Machine-learning estimates (not first-principles results).

When a La_Hg center in monoclinic Hg2Ge2AsP3 in C2 (in the growth that favours it most) is calculated with ML-r2SCAN with HSE06 band edges (remark: further charges may be stable), the formation energy with Fermi level in mid gap is 1.91 eV.